formula, space group, functional, remark, result
TiAl(001) [P4/mmm]/ZnSiN2(010) [Pna2_1] interface, -, ML-r²SCAN+rVV10, this method failed a lab check, work of separation 3.74 J/m²
TaBiSe4, "Cc, no. 9", ML-r²SCANh, without LO-TO splitting, highest zone-center phonon frequency 253 cm⁻¹